Learned estimates of DFT results for known or invented materials:

ML-HSE06+SOC run on GaAs/MgTe₀.₁₂₅Se₀.₈₇₅ heterojunction (substrate: GaSb(110)) (remark: this method failed a lab check) finished: conduction band offset (MgSe₀.₈₇₅Te₀.₁₂₅ relative to GaAs) = 1.22 eV
ML-HSE06+SOC run on In₀.₃₁₂₅Ga₀.₆₈₇₅As₀.₅₆₂₅Sb₀.₄₃₇₅/Sn₀.₁₂₅Ge₀.₈₇₅ heterojunction (substrate: GaAs(001)) (remark: this method failed a lab check) finished: conduction band offset (Ge₀.₈₇₅Sn₀.₁₂₅ relative to In₀.₃₁₂₅Ga₀.₆₈₇₅As₀.₅₆₂₅Sb₀.₄₃₇₅) = -0.06 eV
ML-HSE06+SOC run on Cd₀.₈₁₂₅Zn₀.₁₈₇₅Se/Ga₀.₂₅In₀.₇₅As heterojunction (substrate: GaAs₀.₁₈₇₅Sb₀.₈₁₂₅(110)) (remark: this method failed a lab check) finished: conduction band offset (In₀.₇₅Ga₀.₂₅As relative to Zn₀.₁₈₇₅Cd₀.₈₁₂₅Se) = -0.31 eV
ML-HSE06+SOC run on In₀.₃₇₅Ga₀.₆₂₅As₀.₈₁₂₅Sb₀.₁₈₇₅/Al₀.₅₆₂₅Ga₀.₄₃₇₅As₀.₂₅Sb₀.₇₅ heterojunction (substrate: GaSb(001)) (remark: this method failed a lab check) finished: conduction band offset (Al₀.₅₆₂₅Ga₀.₄₃₇₅As₀.₂₅Sb₀.₇₅ relative to In₀.₃₇₅Ga₀.₆₂₅As₀.₈₁₂₅Sb₀.₁₈₇₅) = 1.06 eV
ML-HSE06+SOC run on Cd₀.₆₈₇₅Mg₀.₃₁₂₅S/ZnTe₀.₁₂₅Se₀.₈₇₅ heterojunction (substrate: GaAs(001)) (remark: this method failed a lab check) finished: conduction band offset (ZnSe₀.₈₇₅Te₀.₁₂₅ relative to Mg₀.₃₁₂₅Cd₀.₆₈₇₅S) = 0.46 eV
ML-HSE06+SOC run on Ga₀.₈₇₅Al₀.₁₂₅Sb/Al₀.₂₅In₀.₇₅P heterojunction (substrate: Al₀.₅₆₂₅Ga₀.₄₃₇₅P(001)) (remark: this method failed a lab check) finished: conduction band offset (In₀.₇₅Al₀.₂₅P relative to Al₀.₁₂₅Ga₀.₈₇₅Sb) = 0.17 eV
ML-HSE06+SOC run on GaAs0.75Sb0.25/In0.9375Ga0.0625As0.1875P0.8125 on InP(001) (remark: this method failed a lab check) finished: conduction band offset (In₀.₉₃₇₅Ga₀.₀₆₂₅As₀.₁₈₇₅P₀.₈₁₂₅ relative to GaAs₀.₇₅Sb₀.₂₅) = -0.04 eV
ML-HSE06+SOC run on In0.75Ga0.25As0.8125Sb0.1875/AlSb on InP(001) (remark: this method failed a lab check) finished: conduction band offset (AlSb relative to In₀.₇₅Ga₀.₂₅As₀.₈₁₂₅Sb₀.₁₈₇₅) = 0.93 eV